{"formula": "LaMg", "sg": "Pm-3m", "case": "(100)-oriented surface", "xc": "ML-DFT-LDA", "work function Φ [eV]": 3.05}
{"formula": "Pb3Ir on amorphous Al2O3", "xc": "ML-r2SCAN meta-GGA", "remark": "a learned potential made the glass; this method failed a lab check", "effective work function [eV]": 4.06}
{"formula": "wurtz-stannite AgCd2GaS4(100)/GaPtSb(110) [F-43m] heterostructure", "xc": "ML-r2SCAN+rVV10 with HSE06 band edges", "valence band lineup (AgCd2GaS4 measured from GaPtSb) [eV]": -1.26}
{"formula": "Bi6NbO12", "sg": "R-3", "xc": "ML-r2SCAN meta-GGA", "formation energy from the elements [eV per atom]": -1.53}
{"formula": "orthorhombic GeAsSe(001)/trigonal Te(10-10) heterostructure", "xc": "ML-r2SCAN+rVV10 with HSE06 band edges", "valence band lineup (GeAsSe measured from Te) [eV]": -1.34}
{"formula": "Fr2PbF6", "sg": "P-3m1", "xc": "ML-r2SCAN0", "remark": "without LO-TO splitting", "highest-frequency Γ mode without LO–TO splitting [cm-1]": 526}
{"formula": "a-Co0.49Fe0.35Nb0.16", "xc": "ML-r2SCAN meta-GGA", "remark": "a learned potential made the glass", "density [g/cm³]": 8.48}
{"formula": "amorphous Si58Sc25Y17 oxynitride with 5% N", "xc": "ML-r2SCAN meta-GGA", "remark": "a learned potential made the glass", "predicted gap with tail states [eV]": 3.99}
{"formula": "Ge24H28N2O6", "sg": "P-1", "xc": "ML-r2SCAN+rVV10", "predicted electronic band gap [eV]": 1.34}
{"formula": "Ni2Be11", "sg": "I-43m", "xc": "ML-r2SCAN meta-GGA", "ħω_p [eV]": 3.56}
{"formula": "TiGa2Po4", "sg": "Immm", "xc": "ML-HSE06 hybrid DFT", "predicted electronic band gap [eV]": 0.00}
{"formula": "K2Se2O7", "sg": "C2", "case": "O vacancy (VO)", "xc": "ML-DD-RSH-CAM", "remark": "further charges may be stable", "trap level Et − Ev (+/0) [eV]": 3.26}
{"formula": "Rb2PaI6", "sg": "Fm-3m", "xc": "ML-r2SCAN+rVV10", "hole effective mass [m_0]": 23.7}
{"formula": "PdPt2Sn2", "sg": "C2/m", "xc": "ML-r2SCAN meta-GGA", "ħω_p [eV]": 5.53}
{"formula": "Li2SnTe3", "sg": "Cmc21", "xc": "ML-r2SCAN meta-GGA", "r2SCAN high-frequency relative permittivity": 6.43}
{"formula": "YCu2Mo", "sg": "Fm-3m", "xc": "ML-r2SCAN meta-GGA", "resistivity ρ at 300 K [μΩ-cm]": 50}
{"formula": "Zr3TiPb4O12", "sg": "Pm", "case": "(100)-oriented surface", "xc": "ML-r2SCAN meta-GGA", "γ_surf [J m⁻²]": 0.92}
{"formula": "Fr4RuO4", "sg": "I4/m", "xc": "ML-r2SCAN+rVV10", "predicted electronic band gap [eV]": 0.75}
{"formula": "Si0.46875Ge0.40625Sn0.125/Ge0.8125Si0.1875 heterojunction (substrate: GaAs0.6875P0.3125(110))", "xc": "ML-HSE06 with spin–orbit coupling", "remark": "this method failed a lab check", "valence band lineup (Si0.46875Ge0.40625Sn0.125 measured from Si0.1875Ge0.8125) [eV]": 0.02}
{"formula": "non-crystalline N0.24Se0.76 (density 2.279 g/cm³)", "xc": "ML-r2SCAN+rVV10", "remark": "a learned potential made the glass", "formation energy [eV per atom]": 0.20}
{"formula": "fcc Pt(110)/cubic RuSi(100) stack", "xc": "ML-r2SCAN+rVV10", "remark": "this method failed a lab check", "W_sep [J m⁻²]": 4.55}
{"formula": "single-layer InSe/TiN(110)", "xc": "ML-r2SCAN+rVV10", "unrelaxed work of adhesion [J m⁻²]": 2.42}
{"formula": "amorphous S59Sr41 oxide", "xc": "ML-r2SCAN with HSE06's shift", "remark": "a learned potential made the glass; this method failed a lab check", "predicted optical band gap Eg from the Tauc plot [eV]": 6.63}
{"formula": "InAs/MgSe0.8125Te0.1875 on InAs(001)", "xc": "ML-HSE06 with spin–orbit coupling", "remark": "this method failed a lab check", "conduction band lineup (MgSe0.8125Te0.1875 measured from InAs) [eV]": 1.39}
{"formula": "Tl2Zn3Ga6Po6Se7", "sg": "Fdd2", "xc": "ML-r2SCAN and r2SCAN+rVV10", "static dielectric constant": 16.5}
{"formula": "Zr7Ta8ReC16", "sg": "P-1", "case": "(010) surface", "xc": "ML-RPBE", "RPBE adsorption energy of S [eV]": -1.19}
{"formula": "K8NaLi3Al4As8", "sg": "Ibam", "case": "at 300 K", "xc": "ML-r2SCAN+rVV10", "isotopically pure lattice thermal conductivity [W m⁻¹ K⁻¹]": 1.62}
{"formula": "Ga5As3Se3", "sg": "Cm", "case": "temperature: 300", "xc": "ML-r2SCAN+rVV10", "κL (avg., isotopically pure, 300 K, r2SCAN-BTE) [W m⁻¹ K⁻¹]": 11.4}
{"formula": "Zn2Si5O12", "sg": "P21", "xc": "ML-HSE06 hybrid DFT", "predicted electronic band gap [eV]": 5.92}
{"formula": "non-crystalline Si0.04As0.7Te0.05Se0.21", "xc": "ML-HSE06 hybrid DFT", "remark": "a learned potential made the glass", "predicted band gap excluding tail states [eV]": 1.76}
{"formula": "Ba2Be2ZrO6", "sg": "Cccm", "xc": "ML-GW (G0W0 from r2SCAN)", "predicted electronic band gap [eV]": 6.06}
{"formula": "SiC2F8", "sg": "Iba2", "xc": "ML-r2SCAN meta-GGA", "electron effective mass m* [m_0]": 2.08}